Approximate values from a learned model for possibly hypothetical materials (not calculations)

[an ML model of a learned potential] a-Ge₀.₂₇As₀.₁₃Te₀.₂₄Se₀.₃₆: density = 4.62 g/cm³
[an ML model of a learned potential] a-ScSiOxNy (Sc:Si = 62:38, O:N = 73:27): density = 3.43 g/cm³
[an ML model of a learned potential] a-Ge₀.₄₁Si₀.₁₇As₀.₀₅Te₀.₁₃S₀.₂₄: density = 3.85 g/cm³
[an ML model of a learned potential] amorphous Sc49Si30Mg21 oxide: density = 3.24 g/cm³
[an ML model of a learned potential] a-Mg₀.₅Y₀.₄Si₀.₁O₁.₃: density = 4.02 g/cm³
[an ML model of a learned potential] a-Si₀.₆₇Ta₀.₂₈Al₀.₀₅O₂.₁₁₅: density = 3.53 g/cm³
[an ML model of a learned potential] a-Zr₀.₂₄Si₀.₂₁Sb₀.₁Te₀.₁₆S₀.₂₉: density = 4.21 g/cm³
[an ML model of a learned potential] a-AlSiScOxNy (Al:Si:Sc = 69:24:7, O:N = 63:37): density = 3.00 g/cm³
[an ML model of a learned potential] a-MgSiOxNy (Mg:Si = 56:44, O:N = 89:11): density = 2.75 g/cm³
[an ML model of a learned potential] a-As₀.₁₇Se₀.₅₈S₀.₂₅: density = 3.63 g/cm³
[an ML model of a learned potential] a-Sb₀.₅S₀.₅: density = 4.46 g/cm³
[an ML model of a learned potential] a-Ga₀.₀₈Ge₀.₂₇Si₀.₀₇Se₀.₅₈: density = 4.33 g/cm³
[an ML model of a learned potential] a-Ga₀.₀₅Ge₀.₄Si₀.₁₁Te₀.₄₄: density = 4.97 g/cm³
[an ML model of a learned potential] a-Si₀.₇Y₀.₂₂Ti₀.₀₈O₁.₈₉: density = 2.90 g/cm³
[an ML model of a learned potential] amorphous S77Ta23 oxide: density = 3.80 g/cm³
[an ML model of a learned potential] amorphous Ge11Si5Se84: density = 3.87 g/cm³